Surrogate-model predictions

alpha-Al2O3 [R-3c], Be_Al-C_O complex by ML-estimated HSE06 → neutral complex dissociation energy 2.75 eV
monoclinic HfO2, F replacing an O atom next to interstitial Cr by surrogate HSE06 → binding energy (positive if they attract) (F_O(+1) + Cr_i(+2) → F_O–Cr_i(+3)) -0.41 eV
hexagonal GaN, substitutional P on the N site and substitutional Re on the Ga site side by side by ML-predicted HSE06 → complex binding energy, P_N(0) + Re_Ga(0) → P_N–Re_Ga(0) 0.51 eV
silicon, scandium replacing a silicon atom paired with an extra, interstitial lithium atom by ML-estimated HSE06 → complex binding energy, Sc_Si(-1) + Li_i(+1) → Sc_Si–Li_i(0) 0.72 eV
4H-SiC, F on C's site next to interstitial Ni by ML-predicted HSE06 → binding energy associated with F_C(+3) + Ni_i(0) → F_C–Ni_i(+3) 0.78 eV